Estimates, from a fitted model

For each compound: ML-estimated E_g [electron-volts]; ML-estimated thermal conductivity [W m⁻¹ K⁻¹]; ML-estimated T_m [K]; ML-estimated Debye temperature [K]
Al₀.₁₄Ga₀.₈₆P = 2.3 26.7 1700 440
Cs₂AgBiI₅.₃₁Br₀.₆₉ = 1.9 0.274 800 120
SbAsRh = 0.9 10.7 1400 370
Na₀.₃Li₀.₇AsSe₂ = 1.5 0.91 710 210
LiZnP₀.₇As₀.₃ = 1.8 4.99 1500 450
KNi₀.₁Zn₀.₉N = 1.2 3.40 1100 310
Ag₄GeS₄ = 2.0 0.279 940 160
RbPb2Cl5 = 4.4 0.472 740 150
Ce(AlS₂)₃ = 2.4 1.39 1600 340
Al₅Se₅Br = 2.5 1.68 1200 240
Sr₃Sn₂S₇ = 2.3 1.08 1300 250
Ru₀.₇Co₀.₃O₂ = 0.27 11.3 1500 520
Cs₂EuTiO₃F₃ = 3.7 1.74 1500 250
NiSbS₃ = 1.0 2.02 970 250
WS₁.₅Se₀.₅ = 1.9 51 1600 260
Mg₃Te₂Se = 3.4 4.36 1500 210
Ba₀.₁₅Ca₀.₈₅F₂ (Fm3̄m, no. 225) = 10.9 4.44 1500 450
Mn₃P₂S₈ (P3̄m1, no. 164) = 2.8 2.89 1200 270
TlCdSbS₃ = 2.0 0.55 830 170
LiNb₀.₉₅Ta₀.₀₅O₃ = 3.9 3.81 1500 530
Zn₂Hg₂Ge₃Te₂Se₈ = 1.4 0.59 970 190
Cu₂ZnSn₀.₃Si₀.₇S₄ (I4̄, no. 82) = 2.4 2.21 1300 340
Na₆Tl₂Te₃I₂Br₁₈ = 2.1 0.295 640 130
Cd₀.₂₆Ga₀.₃P₀.₇₄S₀.₇ = 2.2 2.40 1100 300
SrAsAg₅O₆ (Cc, no. 9) = 1.7 0.84 1100 230
Ag₀.₄Na₀.₆Br = 3.7 0.73 710 180
Bi₀.₉Na₀.₁FeO₃ = 2.1 3.04 1300 330
Co₀.₈₂Ni₀.₁₈TiO₃ (R3̄, no. 148) = 2.2 3.22 1800 570
TbAgTe₀.₆S₁.₄ = 1.8 0.76 1400 220
Mg₀.₆Zn₀.₄O = 5.3 6.8 2200 690
SrLa₂Zr₃O₁₀ (Pnnm, no. 58) = 5.1 1.60 2400 500
Cs₀.₈₈Rb₀.₁₂Br = 6.9 0.66 870 140